A machine-learned model estimated all of the following values to approximate the stated functional; they are not calculations or measurements. Some random noise has been added.

The binding energy (positive if they attract) (between neutral defects) obtained with surrogate DFT-HSE06 for a complex of Au in an interstitial position and Sb at the C position (Au_i–Sb_C) in zinc-blende SiC is about 1.5 eV.
The surrogate DFT-HSE06 data give the pairing energy (isolated neutral defects minus neutral pair, positive if bound) for the nearest-neighbour pair of a single Si atom replacing W and an extra Mn atom on the monolayer in monolayer WSe2 as 4.1 eV.
Question: For monolayer MoS2 with an extra Ru atom on the monolayer sitting right next to a single W atom replacing Mo (remark: all defects neutral), what is the defect-defect binding energy in surrogate DFT-HSE06? Answer: 1.2 eV.
The surrogate DFT-HSE06 data give the E_bind for neutral defects (energy cost of separating the pair) for B on Sr's site next to interstitial B in tetragonal SrTiO3 (I4/mcm) as 1.1 eV.
[surrogate DFT-HSE06] The binding energy (positive if they attract) (between neutral defects) for the Cr-Pt pair (Cr_B–Pt_i) in zinc-blende BN is 1.7 eV.
This section concerns Na on Ga's site next to interstitial Ta in wurtzite GaN (P63mc), whose Eb for neutral pair from neutral constituents (isolated defects minus complex) in surrogate DFT-HSE06 is 5.87 eV.
For Re on Ga's site next to interstitial Li in wurtzite GaN (P63mc), the binding energy of the complex (neutral defects, positive = bound) expected from surrogate DFT-HSE06 is 0.5 eV.
Surrogate DFT-HSE06 puts the binding energy (positive if they attract) (between neutral defects) for a vacancy of O next to As on In's site in bixbyite In2O3 (Ia-3) at 0.7 eV.
Going by surrogate DFT-HSE06, the binding energy of the complex (neutral defects, energy cost of separating the pair) for a pair made of an interstitial Pt atom and an interstitial vanadium atom in zinc-blende indium(III) phosphide (F-43m) should be about 1.0 eV.
Based on surrogate DFT-HSE06, the pairing energy (positive = bound) for neutral defects for Be_Mo-Nb_Mo in 2H-MoS₂ is estimated at -0.11 eV.
Modelling the chlorine-carbon pair (Cl_As–C_i) in zinc blende GaAs with surrogate DFT-HSE06, one finds that the binding energy (positive if they attract) (between neutral defects) is 2.1 eV.
